Estimated by a model fitted to DFT

Compound; Theory; Remark; Work of interfacial separation [J m-2]
cubic YP(100)/hexagonal close-packed Lu(10-10); ML-predicted r2SCAN+rVV10; -; 1.83
hexagonal CrSb(10-10)/rhombohedral Cs2O(10-14); ML-predicted r2SCAN+rVV10; this method failed a lab check: work of separation; 0.83
tetragonal Sr4As2O(001)/cubic Na2Se(110); ML-predicted r2SCAN+rVV10; -; 0.59
bct In(001)/cubic Rb2Se(111); ML-predicted r2SCAN+rVV10; this method failed a lab check: work of separation; 0.49
I41/a BaWO4(001) on P4/nmm SmSF(001); ML-predicted r2SCAN+rVV10; -; 0.91
Pbam Ru5Si3(010) on P21/c Sr2B2O5(001); ML-predicted r2SCAN+rVV10; this method failed a lab check: work of separation; 1.38
hexagonal TaB2(10-11)/cubic Laves phase PrMg2(110); ML-predicted r2SCAN+rVV10; -; 2.76
rhombohedral LaAlO3(10-14)/monoclinic Sr2B2O5(001); ML-predicted r2SCAN+rVV10; -; 1.41
cubic TmMg(110)/rhombohedral Sr3P2O8(01-12); ML-predicted r2SCAN+rVV10; this method failed a lab check: work of separation; 1.29
Pm-3m ScRh3(100) on F-43m BeTe(110); ML-predicted r2SCAN+rVV10; this method failed a lab check: work of separation; 2.74
hexagonal NiSb(10-10)/cubic YP(100); ML-predicted r2SCAN+rVV10; -; 0.79
trigonal Zr5Te6(10-11)/P-AuBr(001); ML-predicted r2SCAN+rVV10; this method failed a lab check: work of separation; 0.27
orthorhombic ScSi(001)/cubic SrCl2(110); ML-predicted r2SCAN+rVV10; this method failed a lab check: work of separation; 0.81
orthorhombic CrB(010)/hexagonal Pt2Ge(10-11); ML-predicted r2SCAN+rVV10; -; 3.91
tetragonal HfH2(101)/γ-KNO3(11-20); ML-predicted r2SCAN+rVV10; this method failed a lab check: work of separation; 0.77
CsCl-type TiTc(110)/body-centered cubic Ra(100); ML-predicted r2SCAN+rVV10; -; 1.49
Fm-3m YH2(111) on P-3m1 CaMg2N2(0001); ML-predicted r2SCAN+rVV10; this method failed a lab check: work of separation; 1.32
P63/mmc Nb2AlC(0001) on R-3m B6P(0001); ML-predicted r2SCAN+rVV10; this method failed a lab check: work of separation; 5.55
orthorhombic Sr2Sn(001)/tetragonal Cs2HgO2(001); ML-predicted r2SCAN+rVV10; -; 0.61
face-centered cubic Au(110)/hexagonal LaSeF(10-10); ML-predicted r2SCAN+rVV10; this method failed a lab check: work of separation; 0.58
tetragonal TaRu(110)/rhombohedral RbLuO2(10-14); ML-predicted r2SCAN+rVV10; this method failed a lab check: work of separation; 1.52
cubic RuAl(110)/rhombohedral Bi2Te2Se(0001); ML-predicted r2SCAN+rVV10; this method failed a lab check: work of separation; 1.35
monoclinic TaSb2(001)/monoclinic Cu2SiS3(010); ML-predicted r2SCAN+rVV10; this method failed a lab check: work of separation; 1.98
Pa-3 PdAs2(110) on P-3m1 Sc2C(0001); ML-predicted r2SCAN+rVV10; -; 2.96
Pm-3m PrMg(100) on P42/mnm MoO2(100); ML-predicted r2SCAN+rVV10; -; 3.29
Chevrel-phase Mo3Te4(10-11)/cubic ZrC(100); ML-predicted r2SCAN+rVV10; -; 0.78
P-62m Pt2Ge(10-11) on Pm-3m MgPd(100); ML-predicted r2SCAN+rVV10; -; 3.08
R-3m TlBiS2(01-12) on Pnma YCuS2(100); ML-predicted r2SCAN+rVV10; -; 0.62
hexagonal Pd2Ge(10-10)/cubic Mo3Si(100); ML-predicted r2SCAN+rVV10; -; 4.08
trigonal SrSb2O6(10-12)/tetragonal Cu2HgGeS4(001); ML-predicted r2SCAN+rVV10; -; 0.82
I4/m Nb5Te4(100) on Pm-3m Ni3Ge(110); ML-predicted r2SCAN+rVV10; -; 1.79
B2 TmTl(100)/cubic La(100); ML-predicted r2SCAN+rVV10; -; 2.43